Ti$_2$GaCu$_2$LiO$_8$ (space group Imm2); ML-r²SCAN+U, with HSE06's ε∞; static dielectric constant ε$_0$ 25.4